Machine-learning estimates, not calculations

ML-r2SCAN+rVV10 gives the palladium (100)/potassium fluoride (100) interface (remark: this method failed a lab check: work of separation) a work of separation of 0.44 J m-2.
ML-r2SCAN+rVV10 predicts that the rhodium (111)/La2GeI2 (0001) interface (remark: this method failed a lab check: work of separation) has a work of separation of 0.52 J m-2.